# Surrogate-model predictions for materials that may not exist (not simulated directly)

Within ML-r2SCAN+rVV10, TlHgAlCl₄ (No. 12) is found to have a predicted band gap Eg of 3.33 eV.